Machine-learning estimates, not calculations

1. TaP(001) grown on RbCaF3(100): ML-estimated r2SCAN+rVV10 (remark: this method failed a lab check: work of separation) separation work 1.05 J/m^2
2. Ir3Si(001) grown on BaO2(110): ML-estimated r2SCAN+rVV10 (remark: this method failed a lab check: work of separation) separation work 1.13 J/m^2
3. Fm-3m VN(100) on I41md TaAs(103): ML-estimated r2SCAN+rVV10 separation work 1.15 J/m^2
4. P63/mcm Zr5Al3C(10-10) on Aem2 Bi2TeO5(100): ML-estimated r2SCAN+rVV10 (remark: this method failed a lab check: work of separation) separation work 1.73 J/m^2